* glassy SiAs (atomic ratio Si:As = 31:69): an ML model of a learned potential mass density 3.93 g/cm3
* InNi5Ge (P4/mmm): ML-DFT (r2SCAN) bulk modulus K 168 GPa
* Zn15CdSi8O32 (P1): ML-DFT (r2SCAN) CBM effective mass 0.41 m₀
* AgLaFeWO6 (P21), La and Ag on each other's sites, charge: 0: ML-r2SCAN+U close anti-site pair energy 1.17 eV